Predictions of a model fitted to DFT for possibly hypothetical materials (not first-principles results):

rhombohedral TiZn3Ge3O11(2-1-13) surface (space group R3) by ML-r²SCAN => energy of hydrogen adsorption with the regularized-restored SCAN (r²SCAN) functional -0.44 eV
orthorhombic scandium indium telluride ScInTe3(010) surface (space group Cmc21) by an ML model of the study of adsorption in HSE06 (starting from r2SCAN+rVV10's structures) => adsorption energy E_ads of CO calculated with the HSE06 hybrid functional -0.12 eV
monoclinic cobalt silver boride Co15AgB16(100) surface (space group Cm) by ML-RPBE => H adsorption energy (RPBE) -0.30 eV
GaGeS3 (space group C2/m), (010) surface by an ML model of the study of adsorption in HSE06+D4 (starting from r2SCAN+rVV10's structures) => CO adsorption energy (HSE06+D4) -0.41 eV
hexagonal intermetallic SrMn6Sn6(11-22) surface (space group P6/mmm) by ML-RPBE => S adsorption energy (RPBE) -1.68 eV
orthorhombic intermetallic Pt2Cd(010) surface (space group Cmcm) by ML-RPBE => O adsorption energy (RPBE) 1.81 eV
cubic intermetallic Ca4Rh3(100) surface (space group I-43d) by an ML model of the study of adsorption in HSE06+D4 (starting from r2SCAN's structures) => ΔE_O* (HSE06+D4) -1.68 eV
tetragonal intermetallic V2Tl3Zn(001) surface (space group P4/mmm) by ML-RPBE => H adsorption energy (RPBE) 0.27 eV
monoclinic gallium silicide Ga3Si5(001) surface (space group P2/m) by ML-RPBE => RPBE-calculated adsorption energy E_ads for OH -0.26 eV
tetragonal copper arsenide Cu4As(101) surface (space group I4/m) by ML-RPBE => RPBE-calculated adsorption energy E_ads for CO -0.66 eV
Ni5AuAl6 (space group Cmmm), (201) surface by ML-RPBE => RPBE-calculated adsorption energy E_ads for OH -0.49 eV
tetragonal intermetallic FeZn2Ga(001) surface (space group P4/mmm) by an ML model of the study of adsorption in HSE06 (starting from r2SCAN+rVV10's structures) => adsorption energy E_ads of S at the HSE06 level -1.49 eV
monoclinic zirconium iridium germanide Zr2IrGe(101) surface (space group P21/m) by ML-r²SCAN => H2O adsorption energy (r2SCAN) -1.04 eV
TlNi3HgC2 (space group P1), (101) surface by an ML model of the study of adsorption in HSE06 (starting from r2SCAN's structures) => adsorption energy E_ads of CH3 calculated with the HSE06 hybrid functional 0.71 eV
orthorhombic potassium nickel manganese sulfide K2NiMnS4(111) surface (space group Fddd) by an ML model of the study of adsorption in HSE06 (starting from r2SCAN's structures) => adsorption energy E_ads of COOH calculated with the HSE06 hybrid functional -0.49 eV
CuTb2NiO5 (space group Immm), (010) surface by ML-RPBE => H adsorption energy (RPBE) -1.12 eV